Calculated results with some random noise added

approximate HSE predicts that V_Al–H_i in α-Al2O3 has a charge-state transition level (0/-) referenced to the VBM of 1.52 eV.

approximate HSE gives O_N–V_N in wurtzite GaN a pair binding energy (p-type limit, EF = Ev, energy released on pairing) of -1.27 eV.

approximate r²SCAN gives Si migration by the interstitial mechanism in HfO2 (P21/c) (monoclinic, charge +4) an E_mig within the (1 0 0) plane of 2.42 eV.

approximate HSE predicts that Mg_Sc–V_Sc in C-type Sc2O3 (remark: Mg_Sc–v_Sc(-4) may not be converged) has a pair binding energy (EF = Ev + Eg/2, energy released on pairing) of -0.7 eV.

approximate r²SCAN predicts that Si migration by the interstitial mechanism in InP (F-43m) (zinc-blende, charge +2) has an energy barrier for three-dimensional migration of 1.5 eV.

approximate HSE gives V_O–V_Zr in monoclinic ZrO2 (P21/c) (remark: v_Zr can rearrange into a lower defect) a pair binding energy ((V_O–V_Zr) (q = -2) from V_O (q = +2) + V_Zr (q = -4), energy released on pairing) of 3.5 eV.

approximate HSE predicts that N on As's site next to S on As's site in zinc-blende GaAs (F-43m) has a pair binding energy ((N_As–S_As) (q = +1) from N_As (q = 0) + S_As (q = +1), energy released on pairing) of 0.07 eV.

approximate HSE gives S_Si–V_Si in Si-I a pair binding energy (EF = Ev + Eg/2, energy released on pairing) of 2.9 eV.

approximate HSE gives O_C–V_C in cubic diamond (C) a pair binding energy ((O_C–V_C) (q = +2) from O_C (q = +1) + V_C (q = +1), energy released on pairing) of 4.36 eV.

approximate HSE predicts that N_Se–Nb_W in 2H-WSe2 has a pair binding energy ((N_Se–Nb_W) (q = -1) from N_Se (q = 0) + Nb_W (q = -1), energy released on pairing) of 0.06 eV.